Learned estimates of DFT results for real and hypothetical materials (not calculations):

We ran ML-r²SCAN+rVV10 on Ag<sub>2</sub>Co<sub>3</sub>Ta<sub>3</sub>RbSe<sub>8</sub> [P4mm] and found that its spectral extent of optical hyperbolicity is 0.134 eV.
When Ti<sub>3</sub>V<sub>2</sub>N<sub>4</sub> (titanium vanadium nitride) [C2/m] is calculated with ML-r²SCAN, the spectral extent of optical hyperbolicity is 0.000 eV.
When Ca<sub>2</sub>Ga<sub>5</sub>Sn intermetallic [Cmcm] is calculated with ML-r²SCAN, the spectral extent of optical hyperbolicity is 0.000 eV.
We ran ML-r²SCAN on NbW4Ta5 [Pmmm] and found that its spectral extent of optical hyperbolicity is 0.000 eV.
We ran ML-r²SCAN on Cu<sub>3</sub>AlSi<sub>5</sub> (copper aluminum silicide) [C2/c] and found that its spectral extent of optical hyperbolicity is 0.000 eV.
When Sr2AgN [#63] is calculated with ML-r²SCAN, the spectral extent of optical hyperbolicity is 0.588 eV.
We ran ML-r²SCAN on Ag<sub>2</sub>SrGeAs [I4/mmm] and found that its spectral extent of optical hyperbolicity is 0.000 eV.
We ran ML-r²SCAN on Ir2Co2Li15 [R-3m] and found that its spectral extent of optical hyperbolicity is 0.000 eV.
When Nb<sub>3</sub>Ga intermetallic [Cmcm] is calculated with ML-r²SCAN, the spectral extent of optical hyperbolicity is 0.000 eV.
We ran ML-r²SCAN on CaPd<sub>2</sub>Zn intermetallic [R-3m] and found that its spectral extent of optical hyperbolicity is 0.000 eV.
We ran ML-r²SCAN on Hf<sub>5</sub>Cu<sub>2</sub>Fe intermetallic [I4/mcm] and found that its spectral extent of optical hyperbolicity is 0.000 eV.
We ran ML-r²SCAN on NaIr<sub>5</sub>P<sub>3</sub> (sodium iridium phosphide) [P4/nmm] and found that its spectral extent of optical hyperbolicity is 0.000 eV.
When TaSn<sub>2</sub>Zn intermetallic [P4/mmm] is calculated with ML-r²SCAN, the spectral extent of optical hyperbolicity is 0.000 eV.
We ran ML-r²SCAN on Sc<sub>2</sub>U<sub>3</sub>Cu<sub>7</sub>Si<sub>7</sub> (scandium uranium copper silicide) [I4/mmm] and found that its spectral extent of optical hyperbolicity is 0.000 eV.
When CeMgPt intermetallic [P-62m] is calculated with ML-r²SCAN, the spectral extent of optical hyperbolicity is 0.000 eV.
We ran ML-r²SCAN on CaRhGa<sub>5</sub> intermetallic [P4/mmm] and found that its spectral extent of optical hyperbolicity is 0.000 eV.
When Y<sub>4</sub>Pt<sub>3</sub>F (yttrium platinum fluoride) [Pmm2] is calculated with ML-r²SCAN, the spectral extent of optical hyperbolicity is 0.000 eV.
When Ca<sub>3</sub>Ga<sub>8</sub> intermetallic [Immm] is calculated with ML-r²SCAN, the spectral extent of optical hyperbolicity is 0.134 eV.
When ZrTaTe<sub>6</sub> (zirconium tantalum telluride) [Pm] is calculated with ML-r²SCAN+rVV10, the spectral extent of optical hyperbolicity is 0.138 eV.
When Cl2FeAuC [P4/mmm] is calculated with ML-r²SCAN, the spectral extent of optical hyperbolicity is 0.304 eV.
We ran ML-r²SCAN on InAg<sub>2</sub>Sn<sub>2</sub> intermetallic [P4/nmm] and found that its spectral extent of optical hyperbolicity is 0.000 eV.
When HoReGa4 [Pbam] is calculated with ML-r²SCAN, the spectral extent of optical hyperbolicity is 0.000 eV.
We ran ML-r²SCAN on Fe<sub>3</sub>ScHf<sub>7</sub>Si<sub>2</sub>As<sub>6</sub> [Cmm2] and found that its spectral extent of optical hyperbolicity is 0.000 eV.
When YRh<sub>2</sub>Ir intermetallic [R-3m] is calculated with ML-r²SCAN, the spectral extent of optical hyperbolicity is 0.000 eV.
We ran ML-r²SCAN on Li<sub>2</sub>Pt<sub>4</sub>CuAs<sub>3</sub> (lithium platinum copper arsenide) [P-4m2] and found that its spectral extent of optical hyperbolicity is 0.000 eV.
When Sc6MgAg5 [Immm] is calculated with ML-r²SCAN, the spectral extent of optical hyperbolicity is 0.000 eV.
When Sc<sub>4</sub>CrN<sub>4</sub> (scandium chromium nitride) [I4/m] is calculated with ML-r²SCAN, the spectral extent of optical hyperbolicity is 0.001 eV.
When Ca<sub>7</sub>Al<sub>10</sub>Ge<sub>7</sub>Pd [R-3] is calculated with ML-r²SCAN, the spectral extent of optical hyperbolicity is 0.000 eV.
When Mg2Pt5Ge [Pbam] is calculated with ML-r²SCAN, the spectral extent of optical hyperbolicity is 0.000 eV.
When Ag<sub>2</sub>SnSe<sub>2</sub> (silver tin selenide) [R-3m] is calculated with ML-r²SCAN, the spectral extent of optical hyperbolicity is 0.000 eV.
We ran ML-r²SCAN on La<sub>2</sub>RhPtCa<sub>4</sub> intermetallic [Amm2] and found that its spectral extent of optical hyperbolicity is 0.000 eV.
We ran ML-r²SCAN on YGe<sub>2</sub> (yttrium germanide) [I4<sub>1</sub>/amd] and found that its spectral extent of optical hyperbolicity is 0.000 eV.